According to ML-DFT (PBEsol), Al6O15N (Pm) has a modulus of rigidity (G) of 51 GPa. At the ML model of a dielectric-dependent hybrid + spin-orbit coupling level, Sr0.5Pb0.5ZrO3/SrZrO3 on Ba0.5Pb0.5SnO3(001) (remark: this method failed a lab check) shows a band offset VBM(Sr0.5Pb0.5ZrO3) − VBM(SrZrO3) of 1.2 eV. At the ML-r2SCAN meta-GGA level, the (110) surface of CdSeO2F2 (Cmcm) shows a specific surface energy of 0.3 J/m². According to ML-r2SCAN meta-GGA, Ba5B18 (P42/nbc) has an intrinsic resistivity at 300 K of 48 μΩ-cm. According to ML-r²SCAN+rVV10, In0.8Si0.17Mg0.03O1.57 glass (remark: a learned potential made the glass) has an E of 101 GPa. At the ML model of a dielectric-dependent hybrid + spin-orbit coupling level, BaSnO3/Ba0.5Sr0.5ZrO3 on KTaO3(001) (remark: this method failed a lab check) shows a band offset CBM(Ba0.5Sr0.5ZrO3) − CBM(BaSnO3) of 2.1 eV. At the ML-HSE06 hybrid DFT level, the (010) surface of HfWRe2N6 (Amm2) (from the bulk band edges) shows an E_vac − E_VBM of 4.2 eV. At the ML-RPBE level, the (121) surface of Mn7NbGe7B2 (Pmm2) shows a work function φ of 4.3 eV. At the ML-r2SCAN meta-GGA level, the GaAs(001)–RuO2 interface shows an interfacial energy σ of -1.5 J/m². At the ML-r2SCAN meta-GGA level, Cd in Co at 650 K shows an intergranular segregation free energy of -0.7 eV. At the ML-r2SCAN meta-GGA level, Co2MnTi4N2O6 (P-4m2) shows a modulus of rigidity (G) of 89 GPa. According to ML-r2SCAN meta-GGA, a (211) slab of niobia (Nb2O5) (Pm-3m) has a specific surface energy of 0.5 J/m². According to ML-r2SCAN meta-GGA, Ta0.83Mg0.08La0.09O2.29 glass (remark: a learned potential made the glass) has an energy of formation of -2.9 eV/atom. According to ML-r2SCAN meta-GGA, the Tc3Pt–HfO2 interface (remark: a learned potential made the glass) has a rigid work of separation of 2.4 J/m². According to ML-HSEsol, CdLuAlSiAs4 (I-4) has a high-frequency relative permittivity of 10. According to ML-r2SCAN meta-GGA, Si2Al2In3 (Cmcm) has a modulus of rigidity (G) of 19 GPa. According to ML-r²SCAN+rVV10, monolayer SnSe on Pt(110) has an unrelaxed W_sep of 3.3 J/m². According to ML-r²SCAN, quasi-harmonic to first order, In3Au2Sr2 (C2/m) has a r2SCAN-calculated average linear thermal expansivity at T = 300 K of 19 ×10⁻⁶ K⁻¹. At the ML-r²SCAN+rVV10 level, a film of Al(111) on Si-terminated Ti3SiC2(0001) (remark: this method failed a lab check) shows a separation work of 2.3 J/m². At the ML-r2SCAN meta-GGA level, the Ga2AsP(001)–Mo5Si3 interface shows an interfacial energy σ of 1.5 J/m². According to an ML model of a learned potential, silicon strontium oxynitride glass (Si0.77Sr0.23O1.423N0.232) has a mass density of 2.9 g/cc. According to ML-r2SCAN meta-GGA, Y3Rh on amorphous SiO2 (remark: a learned potential made the glass) has a rigid work of separation of 3.0 J/m². According to ML-r²SCAN+rVV10 with HSE06 band edges, Pt(001) on AlPO4(10−12) (berlinite structure) has an electron barrier height of 3.7 eV. According to ML-r2SCAN meta-GGA, the SiGe(001)–Ta2Co interface has an interfacial energy σ of 0.5 J/m². At the ML-r²SCAN+rVV10 level, hexagonal TaS2(0001) grown on monoclinic BiVO4(010) (remark: this method failed a lab check) shows an ideal work of separation (W_sep) of 0.3 J/m². At the ML-r²SCAN+U+rVV10 level, Mn5MgTe2O14 (P4/mmm) shows a modulus of rigidity (G) of 78 GPa. According to ML-r²SCAN+rVV10, Mg0.36In0.36Sn0.22Al0.06O1.43 glass (remark: a learned potential made the glass) has an E of 121 GPa. According to ML-r2SCAN meta-GGA, SrBi2O9P2 (Pnma) has an effective mass (holes) of 2.8 m_e. According to ML-r²SCAN with HSE06's shift, Si0.53La0.24B0.14Zr0.09O1.81 glass (remark: a learned potential made the glass; this method failed a lab check) has a predicted Tauc band gap of 6.1 eV. At the ML-HSE06 on a learned potential's paths level, As vacancy hopping in arsenic(III) telluride (As2Te3) (R-3m) (ion charge: 3, path: the easiest) shows an activation barrier for hopping of 1.1 eV. At the ML-r2SCAN meta-GGA level, Pb5Ti3Sc2Zr4Na2O23 (P-6m2) shows a high-frequency dielectric constant ε∞ (r2SCAN) of 5.4. At the ML model of the study of a defect (r²SCAN+rVV10, against HSE06's band edges, with one trapped carrier's self-interaction removed) level, Y_Al in SnAl6Ca3Se19 (P-1) (remark: further charges may be stable) shows a defect formation energy (DFE) with EF at the center of the band gap, under defect-favoring growth conditions of 1.0 eV.